amorphous Ti0.9Hf0.1O2 on GaN / ML-r²SCAN with hybrid band edges (remark: a learned potential made the glass; this method failed a lab check) / electron barrier 0.65 eV
P-6m2 WC(10-10) on I-42d SiO2(001) / ML-r²SCAN+rVV10 with HSE06 band edges (remark: this method failed a lab check) / electron barrier 3.62 eV
KSb₂F₁₂ (No. 2), (100) face, from the bulk band edges / ML-r²SCAN+rVV10 / ionization potential 10.68 eV
CsIn₃Sb₂Te₂ (No. 119) / ML-r²SCAN+rVV10 (remark: without LO-TO splitting) / highest zone-center phonon frequency 186 cm⁻¹
β-Al1.25Ga0.75O3/β-Al1.25In0.5Ga0.25O3 on β-Ga2O3(001) / an ML model of a dielectric-dependent hybrid + SOC (remark: this method failed a lab check) / hole barrier from the first layer into the second -0.12 eV
Ce₃Th₂Al₉Cu₅Ge₆ (No. 107) / ML-r2SCAN / plasma energy in r2SCAN 2.49 eV
WSi₂(110)–1L-SnSe₂ interface / ML-r²SCAN+rVV10 with HSE06 band edges (remark: this method failed a lab check) / electron barrier 0.11 eV
Na₄Y₃BiS₈ (No. 166), (0001) face / ML-RPBE / adsorption energy of CO by RPBE -0.21 eV